compound, symmetry, method, formation energy [eV per atom]
Co4Sn5, C2/m, ML-DFT-r2SCAN, 0.11
B₁₆HfMg₃Ta, I4/mmm, ML-r2SCAN+rVV10, -0.23